Estimated by a model fitted to DFT

Within estimated HSE06, a nearest-neighbor pair of an extra, interstitial Be atom and As substituting for O in baddeleyite-type HfO2 (remark: shallow levels aren't counted) is found to have a +7/+5 level relative to the VBM of 1.35 eV.
Within surrogate HSE06, O on C's site next to S on Si's site in 3C-SiC (remark: shallow levels aren't counted) is found to have a transition level above valence band (+2/+1) of 1.83 eV.